Estimated by a model fitted to DFT

* Hf0.5Zr0.5O2 in hafnia's polar orthorhombic form, with Hf and Zr in alternate (001) planes, nearest-neighbour pair of the F_O substitutional defect and Ca substituting for Zr: estimated HSE06 Fermi-level-dependent binding energy at the host's own trapped hole's level 0.53 eV